Compound & Space group & Method & Result \\
\hline
tetragonal Pd$_{2}$Sr$_{3}$Y$_{14}$ & #87 & ML-DFT (r2SCAN) & Drude plasma energy ħΩ_p 1.38 eV \\
SrNiCuSi2 & I-4m2 & ML-DFT (r2SCAN) & Drude plasma energy ħΩ_p 5.34 eV \\
Pd3AuBi & P21/m & ML-DFT (r2SCAN) & Drude plasma energy ħΩ_p 4.42 eV \\
tetragonal Ga$_{5}$Ru$_{4}$Ti & #129 & ML-r2SCAN, from the Fermi surface & average plasma frequency 3.90 eV \\
tetragonal C$_{2}$CuS$_{5}$Sc$_{7}$Ti$_{4}$ & #99 & ML-DFT (r2SCAN) & Drude plasma energy ħΩ_p 2.57 eV \\
tetragonal Ni$_{5}$Rh$_{3}$ & #119 & ML-DFT (r2SCAN) & Drude plasma energy ħΩ_p 5.34 eV \\
hexagonal Ho$_{3}$In$_{4}$Rh$_{2}$ & #174 & ML-DFT (r2SCAN) & Drude plasma energy ħΩ_p 3.22 eV \\
rhombohedral Ca$_{4}$FeN$_{8}$Ta$_{3}$ & #166 & ML-DFT (r2SCAN) & Drude plasma energy ħΩ_p 2.66 eV \\
tetragonal Bi$_{4}$Pb$_{3}$Pt$_{3}$ & #83 & ML-DFT (r2SCAN) & Drude plasma energy ħΩ_p 3.45 eV \\
MnPt5Ag2 & I4/mmm & ML-DFT (r2SCAN) & Drude plasma energy ħΩ_p 4.62 eV \\
monoclinic CoLa$_{4}$Pt & #15 & ML-DFT (r2SCAN) & Drude plasma energy ħΩ_p 2.24 eV \\
orthorhombic CaNi$_{3}$Pd$_{4}$Pt$_{24}$ & #25 & ML-DFT (r2SCAN) & Drude plasma energy ħΩ_p 3.96 eV \\